{"formula": "trigonal Mg₂Al₂Te₂Se₃", "sg": "P-3m1, No. 164", "xc": "ML-r2SCAN+rVV10 shifted to the HSE06 gap", "efficiency of an ideal solar cell 0.5 μm thick by direct absorption [%]": 2.4}